# Estimates from a network trained on simulations for known or invented materials (not simulated directly)

Calculations on orthorhombic ScTi$_{21}$Ga$_{7}$Mo$_{3}$O$_{4}$ in Pmm2 with ML-DFT-PBEsol yield a formation enthalpy of -0.92 eV per atom.

Calculations on the (001) face of orthorhombic KCuS$_{4}$ in P2$_{1}$2$_{1}$2$_{1}$ with ML-r2SCAN+rVV10 yield an ionization potential of 4.16 eV.

With ML-DFT (r2SCAN), we obtain for trigonal V$_{2}$W$_{2}$O$_{11}$ in P-3m1 (T = 300 K) a κ$_{L}$ (isotopically pure) of 4.0 W/mK.

With ML-r2SCAN+rVV10, we obtain for orthorhombic SrCe$_{2}$Se$_{4}$ in Cmcm a m$_{h}$* of 23.3 m0.

With ML-DFT (r2SCAN), we obtain for a neutral vacancy on the magnesium sublattice (VMg) in triclinic Mg$_{6}$Ga$_{2}$As$_{3}$P$_{3}$ in P-1 (μ_Mg at the Mg-rich limit) an energy of formation of 2.74 eV.

With ML-DFT (r2SCAN), we obtain for hexagonal LaVPt$_{3}$B in P6/mmm an intraband plasma frequency of 2.84 eV.

With ML-r2SCAN+rVV10 with HSE06 band edges, we obtain for Ag(110)/ML MoSe$_{2}$ (remark: this method failed a lab check) an electron injection barrier of 0.44 eV.

Calculations on a native arsenic interstitial (As$_{i}$) in monoclinic Sr$_{3}$In$_{2}$As$_{4}$ in C2/c with ML-hybrid DFT (HSE06) (remark: further charges may be stable) yield an acceptor ionization energy (0/-) of 0.46 eV.

With ML-DFT (r2SCAN), we obtain for Li3Nb3WO12 in P1 an optical dielectric constant calculated with r2SCAN of 4.89.

With ML-DFT (r2SCAN), we obtain for orthorhombic CaLa$_{2}$Te$_{2}$O$_{8}$ in Imma a G of 35.6 GPa.

Calculations on tetragonal La$_{3}$AlCuPd$_{9}$Au$_{9}$ in P-42m with ML-DFT (r2SCAN) yield a formation enthalpy of -0.58 eV per atom.

Calculations on the (20-3) face of monoclinic Al$_{3}$Ga$_{12}$BO$_{24}$ in C2/m (from the bulk band edges) with ML-hybrid DFT (HSE06) yield an ionization potential of 8.96 eV.

With ML-r2SCAN+rVV10, we obtain for trigonal La$_{3}$GaP$_{4}$ in P3m1 an intraband plasma frequency of 0.61 eV.

Calculations on Ge$_{32}$Si$_{28}$Te$_{10}$Se$_{30}$ glass with ML-r2SCAN+D3 (remark: a learned potential made the glass) yield a predicted electronic band gap ignoring tail states of 1.37 eV.

Calculations on a substitutional bromine impurity at the tellurium site (BrTe) in orthorhombic RhGeTe in Pbca with ML-r2SCAN with HSE06 band edges (remark: further charges may be stable) yield a (+/0) donor level above the valence band of 0.61 eV.

Calculations on orthorhombic LiAl$_{2}$PN$_{4}$ in Pmn2$_{1}$ with ML-hybrid DFT (HSE06) yield a predicted E$_{gap}$ of 5.78 eV.

Calculations on an amorphous SiO$_{2}$–HfO$_{2}$ dielectric stack whose In–Nb–O interlayer contains 10.9×10¹⁴ cations per square centimetre (50% In and 50% Nb) with ML-DFT (r2SCAN) (remark: a learned potential made the glass; this method failed a lab check; the HfO2 is largely crystalline) yield a shift in threshold voltage of -0.139 V.

With ML-RPBE, we obtain for the (001) face of tetragonal Cu$_{4}$TiS$_{4}$ in I-42m a CO adsorption energy (RPBE) of -0.42 eV.

With ML-r2SCAN+rVV10, we obtain for Ge$_{34}$As$_{6}$Te$_{52}$Se$_{8}$ glass (remark: a learned potential made the glass) a mass per unit volume of 5.26 g/cm3.

With ML-DFT (r2SCAN), we obtain for Zr3Pd3Sb4 in I-43d a high-frequency dielectric constant ε$_{∞}$ of 29.7.

With ML-r2SCAN+rVV10, we obtain for orthorhombic MgMn$_{2}$Cu$_{6}$Si$_{3}$Te$_{12}$ in Cmm2 a bulk elastic modulus of 50.7 GPa.

With ML-r2SCAN+rVV10, we obtain for monoclinic SrCa$_{5}$Ge$_{3}$As$_{2}$ in C2/c an electron effective mass m* of 0.66 m0.

Calculations on CaSn0.5Ge0.5O3/CaHf0.25Sn0.75O3 on YAl0.25Lu0.75O3(001) with an ML model of a dielectric-dependent hybrid + spin-orbit coupling (remark: this method failed a lab check) yield a valence band lineup (CaSn$_{0.5}$Ge$_{0.5}$O$_{3}$ measured from CaHf$_{0.25}$Sn$_{0.75}$O$_{3}$) of 0.16 eV.

With ML-DFT (r2SCAN), we obtain for orthorhombic IrCuZnGa in C222 a predicted E$_{gap}$ of 0.00 eV.